Machine-learning estimates, not calculations

Within ML-r²SCAN, diffusion of the Lu(Al)-V(Al) complex in corundum Al2O3 (space group R-3c) (-3 charge state) is found to have a migration barrier of 2.57 eV.

Au migration by the vacancy mechanism in Ag (space group Fm-3m) (fcc, on Ag's site, paired with a vacancy of Ag) was studied in ML-estimated r²SCAN, where its migration barrier equals 0.71 eV.

Diffusion of the Cu(Si)-V(Si) complex in orthorhombic NiSi (space group Pnma) was studied in ML-predicted r²SCAN, where its migration barrier equals 1.62 eV.

Diffusion of the Si(Zn)-V(Zn) complex in ZnTe (-2 charge state) was studied in ML-estimated HSE, where its migration barrier equals 1.63 eV.

Diffusion of interstitial Hf in rhombohedral LaAlO3 (space group R-3c) (+4 charge state) was studied in ML-estimated r²SCAN, where its migration barrier equals 2.87 eV.

Within estimated r²SCAN, diffusion of interstitial Nb in α-quartz GeO2 (space group P3121) (+3 charge state) is found to have a migration barrier of 1.71 eV.

Diffusion of interstitial Ge in InP (+4 charge state) was studied in surrogate r²SCAN, where its migration barrier equals 1.92 eV.

Within estimated r²SCAN, Re migration by the interstitial mechanism in ZrO2 (space group P42/nmc) (tetragonal, charge +4) is found to have a migration barrier of 2.73 eV.